Task: estimate the ML-r²SCAN + spin-orbit coupling result for SnAgLuTe3 [P2_1/m].
Answer: conduction band spin splitting parameter α_c 0.0000 eV Å

Q: What does ML-r²SCAN + spin-orbit coupling give for SrSi4O9 [P321]?
A: The conduction band spin splitting parameter α_c is 0.0499 eV Å.

Q: What does ML-r²SCAN + spin-orbit coupling give for Rb2BrCl [R-3m]?
A: The conduction band spin splitting parameter α_c is 0.0000 eV Å.

Q: What does ML-r²SCAN + spin-orbit coupling give for C8H8ClN3O5Mo [P-1]?
A: The conduction band spin splitting parameter α_c is 0.0000 eV Å.